Surrogate-model predictions (not first-principles results):

compound, symmetry, case, method, remark, result
La4NS3, Cmmm, -, ML-PBEsol, -, bulk modulus 94 GPa
Sr2LaAgSe4, P2/m, -, ML-r²SCAN+rVV10, without LO-TO splitting, highest zone-center phonon 182 cm⁻¹
Fm-3m Al(100) on Pm-3m ScRh3(110), -, -, ML-r²SCAN+rVV10, this method failed a lab check, work of separation 5.27 J/m²
SrPt3O6, No. 65, -, ML-r2SCAN, -, electron effective mass 2.47 electron masses
CaSi(PO4)2, No. 147, 300 K, ML-r2SCAN, -, isotopically pure lattice thermal conductivity 3.6 W/(m K)
ScAl4Cr3Se3S9, No. 1, -, ML-HSE06, -, estimated band gap 1.87 eV
SrCaMn(AsO4)2, No. 2, -, ML-HSE06, -, electronic permittivity 2.98
Tl3TcF7, No. 8, -, ML-r²SCAN+rVV10, -, hole mass 12.0 m_e